BaSnVF6 (space group P1)
functional: ML-r2SCAN+U
conduction-band effective mass: 0.99 m_0

K4GeTe3S4 (space group R3c), (11-20) surface
functional: ML-r2SCAN+rVV10
surface energy γ: 0.30 J/m^2

indium/cadmium telluride (110) metal-semiconductor junction
functional: ML-r²SCAN
interfacial energy: 0.10 J/m^2

amorphous SiO2–HfO2 dielectric stack incorporating a layer of Sm–Ho–O with cation fractions of 50% Sm and 50% Ho
functional: ML-r²SCAN
remark: a learned potential made the glass; this method failed a lab check; the HfO2 is largely crystalline
change in threshold voltage: -0.422 V

orthorhombic MgF2 (magnesium fluoride) (space group Pbcn, no. 60), H_i
functional: ML-r2SCAN with HSE06 band edges
remark: further charges may be stable
(0/+) level relative to the valence band maximum: 6.81 eV

monoclinic Y5CoAg4 (space group P2, no. 3), (11-1) facet
functional: ML-r²SCAN
surface energy γ: 1.10 J/m^2

amorphous Hf0.75Ti0.25O2
functional: ML-r2SCAN+rVV10
remark: a learned potential made the glass
E-modulus: 145 GPa

tetragonal ordered Al2SiSe0.875S0.125 (space group I-4, no. 82)
functional: ML-TASK
estimated E_gap: 1.96 eV